Surrogate-model predictions

beta-gallium(III) oxide, Cr_i–F_i pair
functional: ML-HSE06
remark: shallow levels aren't counted
(+3/+2) triple donor level above the valence band: 0.31 eV

monoclinic HfO2 (P21/c), P on O's site next to Ta on Hf's site
functional: ML-predicted HSE06
remark: shallow levels aren't counted
(0/-1) acceptor level above the valence band: 4.82 eV

molybdenite (molybdenum disulphide) (P6_3/mmc), Cu_i–H_i pair
functional: ML-estimated HSE06
remark: shallow levels aren't counted
(+2/0) transition level above the valence band: 0.32 eV

tetragonal SrTiO3 (I4/mcm), Ta on Sr's site next to W on Sr's site
functional: surrogate HSE06
remark: shallow levels aren't counted
(+6/+5) transition level above the valence band: 1.99 eV

β-silicon nitride, O_N–Se_N pair
functional: ML-HSE06
remark: shallow levels aren't counted
(+2/0) transition level above the valence band: 3.09 eV

zinc-blende gallium phosphide (F-43m), Ta_Ga–V_P pair
functional: ML-estimated HSE06
remark: shallow levels aren't counted
(+2/+1) double donor level above the valence band: 0.2 eV

cubic carbon (C) (Fd-3m), As_C–Cl_i pair
functional: ML-HSE06
remark: shallow levels aren't counted
(+2/+1) double donor level above the valence band: 1.66 eV

wurtzite GaN (P63mc), F on N's site next to Re on Ga's site
functional: ML-estimated HSE06
remark: shallow levels aren't counted
(+4/+3) transition level above the valence band: 0.54 eV

monoclinic IGZO (InGaZnO4) (P2/m), Zn_Ga–V_Zn pair, ordered alloy structure
functional: ML-HSE06
remark: shallow levels aren't counted
(+1/0) donor level above the valence band: 0.76 eV

ZB gallium arsenide, Se_As–Ti_Ga pair
functional: ML-predicted HSE06
remark: shallow levels aren't counted
(+1/0) donor level above the valence band: 1.33 eV

2H-aluminum nitride, Li_Al–V_Al pair
functional: surrogate HSE06
remark: shallow levels aren't counted
(-1/-2) double acceptor level above the valence band: 2.27 eV

wurtzite BeO (P63mc), Ga on Be's site next to Si on Be's site
functional: surrogate HSE06
remark: shallow levels aren't counted
(-1/-3) transition level above the valence band: 8.64 eV

4H-silicon carbide (P6_3mc), F_C–C_i pair
functional: estimated HSE06
remark: shallow levels aren't counted
(+1/0) donor level above the valence band: 2.19 eV

h-boron nitride (P6_3/mmc), Ga_N–S_N pair
functional: ML-HSE06
remark: shallow levels aren't counted
(+2/+1) double donor level above the valence band: 1.06 eV

wurtzite zinc oxide (P6_3mc), C_i–Zn_i pair
functional: ML-predicted HSE06
remark: shallow levels aren't counted
(+4/+3) transition level above the valence band: 0.13 eV

cubic indium phosphide (F-43m), O_P–V_In pair
functional: surrogate HSE06
remark: shallow levels aren't counted
(-1/-2) double acceptor level above the valence band: 0.76 eV

silicon-I, C_i–Li_i pair
functional: ML-estimated HSE06
remark: shallow levels aren't counted
(+1/0) donor level above the valence band: 0.52 eV

rutile SnO2 (P42/mnm), Be on Sn's site next to a vacancy of O
functional: ML-HSE06
remark: shallow levels aren't counted
(+2/+1) double donor level above the valence band: 0.41 eV

rock-salt magnesium oxide, F_O–Ni_i pair
functional: ML-HSE06
remark: shallow levels aren't counted
(+3/+2) triple donor level above the valence band: 1.68 eV

cuprite (copper(I) oxide), La_Cu–C_i pair
functional: ML-predicted HSE06
remark: shallow levels aren't counted
(+1/0) donor level above the valence band: 0.49 eV

quartz-type germania, Y_Ge–C_i pair
functional: estimated HSE06
remark: shallow levels aren't counted
(+1/0) donor level above the valence band: 3.97 eV

theta-aluminum oxide, Te_O–H_i pair
functional: ML-estimated HSE06
remark: shallow levels aren't counted
(+1/-1) transition level above the valence band: 4.45 eV